## Si2CO6 (Cmcm), (130) surface
ML-r2SCAN results
ionization potential: 7.6 eV

## Be₃Se₂S (C2, #5), (102̄) surface
ML-r²SCAN+rVV10 results
ionization potential: 6.4 eV

## Eu₂Te₄O₁₁ (C2/c, #15), (021) surface
ML-r2SCAN results
ionization potential: 6.0 eV

## Sr2In(BO3)2Cl (P21/m), (001) surface
ML-r²SCAN+rVV10 results
ionization potential: 5.9 eV

## CaH30C20N2O18 (P2), (102) surface
ML-r²SCAN+rVV10 results
ionization potential: 6.0 eV

## CsMgScTe3 (Cmcm), (001) surface
ML-r²SCAN+rVV10 results
ionization potential: 4.6 eV

## InN (P6₃/mmc, #194), (112̄0) surface
ML-r2SCAN results
ionization potential: 5.2 eV

## Ta₂ScFr₃O₈ (P3̄m1, #164), (0001) surface
ML-r2SCAN results
ionization potential: 5.7 eV

## PbRb₂S₃ (C2/m, #12), (111) surface
ML-r2SCAN results
ionization potential: 4.7 eV

## Cu₃Ge₂Ta₂O₁₂ (Pn3̄, #201), (100) surface
ML-r²SCAN+U results
ionization potential: 6.6 eV

## Cu₄Y₄Rb₂S₉ (C2/m, #12), (010) surface
ML-r2SCAN results
ionization potential: 4.0 eV

## BeGeN2 (P-4m2), (111) surface
ML-r²SCAN+rVV10 results
ionization potential: 6.0 eV

## Pt₈SeS₇ (C2/m, #12), (512̄) surface
ML-r²SCAN+rVV10 results
ionization potential: 5.7 eV

## La4SiO8 (C2/m), (111) surface
ML-r²SCAN+U+rVV10 results
ionization potential: 5.3 eV

## Rb2Sr4(O2)5 (P21/c), (100) surface
ML-r2SCAN results
ionization potential: 3.2 eV

## Ca2CrBi3Se8 (P-1), (001) surface
ML-r²SCAN+rVV10 results
ionization potential: 5.5 eV

## Ba₂SrO₆ (C2/c, #15), (100) surface
ML-r2SCAN results
ionization potential: 4.3 eV

## TiCaO₃ (Pnma, #62), (010) surface
ML-r2SCAN results
ionization potential: 5.8 eV

## Sb₁₂SiTe₂₀ (I4̄, #82), (110) surface
ML-r2SCAN results
ionization potential: 4.9 eV

## ScSi₃S₆ (P1̄, #2), (001) surface
ML-r²SCAN+rVV10 results
ionization potential: 6.0 eV

## Hf₂LuON₃ (Cmcm, #63), (001) surface
ML-r2SCAN results
ionization potential: 4.8 eV

## Zn₂Ba₃O₅ (Pbcn, #60), (111) surface
ML-r2SCAN results
ionization potential: 3.3 eV

## Ni₃V₄Al₆O₂₅ (Pmc2₁, #26), (012) surface
ML-r²SCAN+U results
ionization potential: 7.2 eV

## VGaO₄ (P1̄, #2), (011̄) surface
ML-r²SCAN+U+rVV10 results
ionization potential: 7.7 eV